ML estimates for possibly hypothetical materials

formula, theory, remark, interfacial cleavage energy [J/m2]
Cu(001)–CaF₂(110) interface, ML-r2SCAN+rVV10, this method failed a lab check, 0.53
Al(111)–Hf-terminated SrHfO₃(101) interface, ML-r2SCAN+rVV10, this method failed a lab check, 1.24
Au(001)–OsB₂(210) interface, ML-r2SCAN+rVV10, this method failed a lab check, 2.60
Re(0001)–polar orthorhombic hafnia-structured HfO₂(100) interface, ML-r2SCAN+rVV10, this method failed a lab check, 1.76
Mo(110)–Sr-terminated SrVO₃(001) interface, ML-r2SCAN+rVV10, this method failed a lab check, 1.26
Nb(110)–MoC(10−10) interface, ML-r2SCAN+rVV10, this method failed a lab check, 5.82
Cr(110)–B-terminated NbB₂(0001) interface, ML-r2SCAN+rVV10, this method failed a lab check, 5.00
V(110)–CaWO₄(001) interface, ML-r2SCAN+rVV10, this method failed a lab check, 2.30
Pt(001) on WSi-ended W5Si3(110) (W5Si3 structure), ML-r2SCAN+rVV10, this method failed a lab check, 5.50
Cr(110)–Pb-terminated PbTiO₃(100) interface, ML-r2SCAN+rVV10, this method failed a lab check, 1.25
Mg(0001) on B-ended MgB2(0001) (aluminium diboride structure), ML-r2SCAN+rVV10, this method failed a lab check, 3.86
Zn(0001)–Hf-terminated SrHfO₃(010) interface, ML-r2SCAN+rVV10, this method failed a lab check, 0.80